Estimated by a model fitted to DFT

Compound, Functional, Remark, Work of separation [J/m²]
Fd-3m MgSc2S4(110) on F-43m NbRuSb(110), estimated r²SCAN+rVV10, -, 1.53
P6/mmm YCu5(10-10) on Cmcm NbB(010), estimated r²SCAN+rVV10, -, 3.89
I41/a CaWO4(112) on C2/c Nb2O5(111), estimated r²SCAN+rVV10, -, 1.27
P4/mmm TaRu (111) on top of Fd-3m YPt2 (110), estimated r²SCAN+rVV10, -, 4.34
La (001) on top of Ti-terminated Ti5Si3 (10−11), estimated r²SCAN+rVV10, "this method has passed no lab check, and failed one on pairs that react", 2.56
R-3m BaGeF6 (10-10) on top of P63mc CdSe (11-20), estimated r²SCAN+rVV10, -, 0.33
I41/amd TbPO4 (100) on top of P-3m1 CaMg2N2 (0001), estimated r²SCAN+rVV10, -, 1.03
P63/mmc Sr (0001) on top of Pnma YF3 (101), estimated r²SCAN+rVV10, this method failed a lab check: work of separation, 0.69
Fd-3m Bi2Ru2O7(111) on Im-3m K(111), estimated r²SCAN+rVV10, -, 1.72
P4/mbm V3B2 (100) on top of Fm-3m AgCl (110), estimated r²SCAN+rVV10, this method failed a lab check: work of separation, 2.68
P63mc GaN (11-20) on top of Cmc21 Bi2SiO5 (100), estimated r²SCAN+rVV10, -, 2.66
I-42d AgGaSe2 (101) on top of P4/nmm AcOBr (001), estimated r²SCAN+rVV10, -, 0.2